Formula	Space group	Method	Result
Ca2Li3Mo3Nb5O25	R-3m, no. 166	ML-r²SCAN and r²SCAN+rVV10	ε_inf 4.62
Ce2Si2O7	P21/c	ML-r2SCAN meta-GGA	ε_inf 3.46
In3Mg3N5	P2/m, no. 10	ML-r2SCAN meta-GGA	high-frequency dielectric constant ε∞ (r2SCAN) 6.82
FeGaMgO4	P4_122, no. 91	ML-r²SCAN+U and HSE06	ε_inf 3.87